Surrogate-model predictions

[estimated r2SCAN+rVV10] cubic ZrIr₃ (100)/orthorhombic CuTe (001) interface: work of separation = 2.25 J m-2
[estimated r2SCAN+rVV10] rhombohedral NaErS₂ (10-14)/orthorhombic CaZrO₃ (010) interface: work of separation = 1.53 J m-2
[estimated r2SCAN+rVV10] cubic LaS (100)/rhombohedral RbHoSe₂ (10-11) interface (remark: this method failed a lab check: work of separation): work of separation = 0.68 J m-2
[estimated r2SCAN+rVV10] hexagonal TaB₂ (0001)/face-centered cubic Al (111) interface: work of separation = 4.2 J m-2
[estimated r2SCAN+rVV10] 1T-PtTe₂ (0001)/tetragonal Ba₂ZrO₄ (001) interface (remark: this method failed a lab check: work of separation): work of separation = 0.38 J m-2
[estimated r2SCAN+rVV10] cubic TmMg (100)/cubic TiPtSn (100) interface (remark: this method failed a lab check: work of separation): work of separation = 2.96 J m-2
[estimated r2SCAN+rVV10] L12 ScRh₃ (100)/orthorhombic perovskite BaTiO₃ (010) interface (remark: this method failed a lab check: work of separation): work of separation = 1.62 J m-2
[estimated r2SCAN+rVV10] body-centered tetragonal Pa (110)/orthorhombic AlInN₂ (100) [wurtzite (11-20)] interface (remark: this method failed a lab check: work of separation): work of separation = 4.07 J m-2
[estimated r2SCAN+rVV10] monoclinic ZrTe₃ (001)/Cu3Au-type VIr₃ (100) interface: work of separation = 2.32 J m-2
[estimated r2SCAN+rVV10] rhombohedral RbTbSe₂ (10-14)/cubic CdTe (110) interface: work of separation = 0.38 J m-2
[estimated r2SCAN+rVV10] TiN (001) on a B-terminated rhenium diboride-type ReB₂ (0001) substrate (remark: this method has passed no lab check, and failed one on pairs that react): work of separation = 1.91 J m-2
[estimated r2SCAN+rVV10] orthorhombic Bi₂MoO₆ (120)/orthorhombic PbO (100) interface: work of separation = 0.4 J m-2